Compound & Space group & Case & Functional & Remark & Result \\
\hline
GaNbO4 & C2/m, No. 12 & (1 0 0) facet & ML-r2SCAN meta-GGA & - & ionization potential 8.37 eV \\
Cd(0001)/1L arsenene contact & - & - & ML-r2SCAN+rVV10 with HSE06 band edges & this method failed a lab check & n-SBH 0.49 eV \\
LiScBa2Te4 & P3m1, No. 156 & - & ML-r2SCAN+rVV10 & - & estimated bandgap energy 1.08 eV \\
Be3TeO2 & Imm2, No. 44 & (1 2 1) facet & ML-r2SCAN+rVV10 & - & ionization potential 5.48 eV \\
LiPd7 & Fm-3m, No. 225 & (3 3 1) facet & ML-r2SCAN meta-GGA & - & workfunction 4.63 eV \\
CuInSb2Se5 & P2_12_12_1, No. 19 & - & ML-r2SCAN+rVV10 & - & shear modulus 15.6 GPa \\
AlCo4GdS8 & R3m, No. 160 & neutral V_S defect, sulfur-rich environment & ML-r2SCAN meta-GGA & - & formation energy 2.43 eV \\
KLiMnO2 & C2/m, No. 12 & - & ML-r2SCAN meta-GGA & without LO-TO splitting & highest-frequency Γ mode without LO–TO splitting 603 1/cm \\
Tl2AgGa3Al4S12 & P1, No. 1 & - & ML-r2SCAN meta-GGA & - & bulk modulus B 29.2 GPa \\
amorphous La84Al11B5 oxynitride with 46% N & - & - & ML-r2SCAN+rVV10 & a learned potential made the glass & Young's modulus 71 GPa \\
RhPd14Sb & Amm2, No. 38 & - & ML-r2SCAN meta-GGA & - & plasma frequency ω_p 3.41 eV \\
Ca3AlMg8 & R-3m & - & ML-r2SCAN meta-GGA & - & estimated bandgap energy 0.00 eV \\
orthorhombic inverse perovskite Ca3SiO & Pnma, No. 62 & La_Ca defect & ML-HSE06 hybrid DFT & further charges may be stable & E(+1/0) - E_VBM 0.60 eV \\
PdO2 & Pbca & (100) surface & ML-r2SCAN+rVV10 & - & ionization potential 6.87 eV \\
interface of Ba0.5Pb0.5Sn0.75Ti0.25O3 with SrHfO3, coherently strained to (001)-oriented PrScO3 & - & - & an ML model of a dielectric-dependent hybrid + spin-orbit coupling & this method failed a lab check & VBO (first layer − the second layer) 0.66 eV \\
Ti4MnRh5 & Pmmm, No. 47 & - & ML-HSE06 hybrid DFT & - & estimated bandgap energy 0.00 eV \\
interface of PbZr0.5Hf0.5O3 with NaNbO3, coherently strained to (001)-oriented BaSn0.5Ge0.5O3 & - & - & an ML model of a dielectric-dependent hybrid + spin-orbit coupling & this method failed a lab check & VBO (first layer − the second layer) 0.69 eV \\
a-La-Si-Ta-O (cation ratio La:Si:Ta = 73:16:11) & - & - & ML-r2SCAN+rVV10 & a learned potential made the glass & E_form -3.59 eV/atom \\
Fe & P6_3/mmc, No. 194 & isolated W impurity & ML-r2SCAN meta-GGA & - & enthalpy of dissolution of the solute from its elemental form 0.42 eV \\
Na4Y3ScO8 & R-3m & - & ML-r2SCAN meta-GGA & - & average electron effective mass 0.98 mₑ \\
AgIn5S8 & C2/m, No. 12 & - & ML-r2SCAN meta-GGA & - & effective mass of holes 1.07 mₑ \\
Hg0.625Cd0.375S0.3125Se0.6875/CdS0.6875Te0.3125 on AlP0.3125Sb0.6875(001) & - & - & ML-HSE06 + spin-orbit coupling & this method failed a lab check & VBO (first layer − the second layer) -0.04 eV \\
TiN(100)/1L ZrS2 contact & - & - & ML-r2SCAN+rVV10 & - & unrelaxed work of adhesion 1.13 J/m² \\
Nd12SnO20 & I23, No. 197 & (1 1 0) facet, from the bulk band edges & ML-HSE06 hybrid DFT & 4f levels left out & ionization potential 5.68 eV \\